# ML estimates for known or invented materials (not first-principles results)

ML-DFT-HSE06 gives monoclinic N₁₄H₁₀O₄ (space group P2/c, monoclinic) an estimated band gap including spin-orbit coupling of 5.29 eV. ML-DFT-r2SCAN gives orthorhombic Ca₂NiGe₃ (space group Fmmm, orthorhombic) a fraction of daylight transmitted by a 10-nm-thick film of 32.0 %.